Estimated by a model fitted to DFT

{"compound": "Ce(111) on PtCoO2(01−12) (delafossite structure)", "method": "ML-estimated r2SCAN+rVV10", "remark": "this method has passed no lab check, and failed one on pairs that react", "W_sep [J/m²]": 3.6}
{"compound": "cubic YB₁₂(100) on cubic Cs₂SnCl₆(100)", "method": "ML-estimated r2SCAN+rVV10", "remark": "this method failed a lab check: work of separation", "W_sep [J/m²]": 0.3}
{"compound": "fcc Au(110) on cubic LaRu₂(110)", "method": "ML-estimated r2SCAN+rVV10", "W_sep [J/m²]": 3.1}
{"compound": "cubic CoSi₂(111) on hexagonal YGa₂(0001)", "method": "ML-estimated r2SCAN+rVV10", "W_sep [J/m²]": 2.8}